Estimates from a network trained on simulations for possibly hypothetical materials (not simulated directly)

| Formula | Space group | System | Method | Remark | Result |
|---|---|---|---|---|---|
| tetragonal PuSF | P4/nmm, no. 129 | - | ML-r2SCAN shifted to the HSE06 gap | - | long-wavelength Δn 0.3 |
| rhombohedral CuAlGeTe4 | R3, no. 146 | at a temperature of 300 K | ML-r2SCAN+rVV10 | - | v_median of heat-carrying phonons 1.7 km/s |
| tetragonal Nb2Co3Ag | P-42m, no. 111 | - | ML-r²SCAN | - | interband contribution to ε_2 at 1 eV 43 |
| monoclinic Li2PdSeS2 | C2/c, no. 15 | - | ML-r²SCAN | - | V/N 18 Å^3/atom |
| Mg3BeS4 | P-43m | - | ML-r²SCAN | - | largest longitudinal component of the piezoelectric stress tensor in any direction 0.3 C/m2 |
| monoclinic Ta3Ti3N4 | Pm, no. 6 | - | ML-r²SCAN | - | colour parameter L* 78 |
| cubic TcTeS | F-43m, no. 216 | - | ML-HSE | - | double refraction 0.02 |
| Ca6Bi3As | P21/c | - | ML-r2SCAN+rVV10 | - | estimated dE_g^dir/d ln V -1.7 eV |
| Fe4Cu2OsO10 | R3 | - | ML-r2SCAN+U | - | saturation magnetic polarisation J_s 0.33 T |
| FeAl3Ti2O10 | P-62m | - | ML-r2SCAN+U | - | density-of-states mass of conduction electrons 13 m_0 |
| orthorhombic SrCu4In | Cmmm, no. 65 | - | ML-r²SCAN | - | average sound velocity 2.4 km/s |
| tetragonal CeCoAs2 | P4/nmm, no. 129 | - | ML-r²SCAN | - | smallest principal Drude plasma energy ħω_p 1.4 eV |
| La3B2 | R-3 | - | ML-r2SCAN+rVV10 | - | interband contribution to ε_2 at 1.25 eV 33 |
| tetragonal Rb2Pa2Pb3O10 | P4/nmm, no. 129 | - | ML-r²SCAN | - | energy of zero-point lattice vibrations 45 meV atom⁻¹ |
| La3Al5Cu3Te9P3 | C2/c | at 300 K | ML-r²SCAN | - | median phonon lifetime (heat-carrying modes) 19 ps |
| tetragonal YNiPtSi2 | I-4m2, no. 119 | - | ML-r²SCAN | - | DOS at the Fermi level 0.56 per eV per atom |
| orthorhombic Ir3HgO6 | Cmmm, no. 65 | - | ML-r²SCAN | - | Young modulus 179 GPa |
| triclinic Rb6Cu3Ag3Bi4 | P-1, no. 2 | - | ML-r2SCAN+rVV10 | - | cohesive energy 2.5 eV atom⁻¹ |
| BaTi3MnO8 | C2/m | - | ML-r2SCAN+U and HSE06 | - | highest infrared-active longitudinal optical mode frequency 843 cm⁻¹ |
| cubic Mg3Ni2Si | Fd-3m, no. 227 | - | ML-r²SCAN | - | colour parameter L* 84 |
| Pb3SnO | Imma | - | ML-r2SCAN+rVV10 | - | R(550 nm) 56 % |
| scandium trialuminide/diamond (111) interface | - | - | ML-r2SCAN with HSE06 band edges | this method failed a lab check | Schottky barrier to the valence band 1.1 eV |
| rhombohedral Mg4TaNb3N8 | R-3m, no. 166 | - | ML-r²SCAN | - | R(633 nm) 17 % |
| triclinic Mg23PtN16 | P1, no. 1 | - | ML-r²SCAN | - | position of the strongest infrared absorption band 505 cm⁻¹ |
| SrNiSb4 | Cmcm | neutral Sb vacancy, Sb-rich | ML-r²SCAN | - | unrelaxed formation energy E_f 0.8 eV |
| tetragonal V4NbRu3 | P4/nmm, no. 129 | - | ML-r²SCAN | - | average sound velocity 3.8 km/s |
| cubic Sc2Ga2Fe3Ir | Fm-3m, no. 225 | - | ML-r²SCAN | - | average interband dielectric loss factor ε″ over the 800–2500 nm band 41 |
| iridium (001)/palladium monosilicide (111) | - | - | ML-r2SCAN+rVV10 | - | vertical distance across the interface 1.5 Å |
| K2In3Ag2GeTe19 | Fddd | - | ML-r2SCAN shifted to the HSE06 gap | - | Δn(589 nm) 0.6 |
| Pr2Rh3P | R-3m | - | ML-r²SCAN | - | interband contribution to ε_2 at 5 eV 9 |
| rhombohedral V4Be2C5 | R-3m, no. 166 | - | ML-GGA-PBEsol | - | Young modulus 520 GPa |
| Co3MnSe4 | Cm | - | ML-r²SCAN | - | (k_t²)_max 0.8 % |